Values estimated by a neural network for materials that may not exist:

When Sr3WSO9 (space group Ima2) is calculated with ML-r²SCAN, the reflectance below the gap is 0.080.
When Ca2Ge2O6(O2) (space group P2/m, monoclinic) is calculated with ML-r²SCAN, the vibrational free energy (600 K) is -33 meV/atom.
When LaCe3Sn (space group I4/mmm) is calculated with ML-r²SCAN, the rms Fermi velocity is 2.35 ×10⁵ m/s.
We ran ML-r²SCAN+rVV10 on dipotassium diselenide (space group I-43m, cubic) and found that its zero point energy is 20.3 meV/atom.
When Mg14CrVO16 (space group Pmmm, orthorhombic) is calculated with ML-r²SCAN+U, the distance to the next valence band of its spin is 0.849 eV.
When Ca3MoPO (space group P2_1/m, monoclinic) is calculated with ML-r²SCAN+rVV10, the absorption of a small sphere in water (700 to 1350 nm) is 5.50 μm²/μm³.
We ran ML-r²SCAN on BeTaBO5 (space group P4/nmm) and found that its mean longitudinal polar phonon is 93.9 meV.
We ran ML-r²SCAN on HfGePt (space group Cmcm, orthorhombic) and found that its lowest plasma frequency is 2.29 eV.
We ran ML-r²SCAN on Ta7Cr5 (space group Immm, orthorhombic) and found that its colour CIELAB (L*) is 80.7.
We ran ML-r²SCAN+rVV10 on Ba(110) on WO3(001) (monoclinic tungsten trioxide structure) and found that its spacing is 1.11 Å.
We ran ML-r²SCAN on Al5Pt4Si6 (space group Immm, orthorhombic) and found that its least unscreened plasma energy over polarisations is 2.68 eV.
When a Ti-on-Ta substitution (Ti_Ta) in holmium tantalate (space group C2/c, monoclinic) is calculated with ML-r²SCAN with HSE06 band edges (remark: further charges may be stable; 4f levels left out), the transition level below conduction band (0/-1) is 4.62 eV.
We ran ML-r²SCAN+SOC on Hg3Sb2PH3O9 (space group P-3m1, trigonal) and found that its r2SCAN gap with the coupling is 1.97 eV.
When PtAg8 (space group Immm, orthorhombic) is calculated with ML-r²SCAN, the permittivity at 633 nm (ε1) is -12.9.
We ran ML-r²SCAN on V16Mo15Cl (space group Fmm2, orthorhombic) and found that its lead of parallel spins over the best other order is -3 meV per magnetic atom.
We ran ML-r²SCAN on NaLi3Zn4F12 (space group Im-3) and found that its formation energy with spin-orbit coupling is -2.79 eV/atom.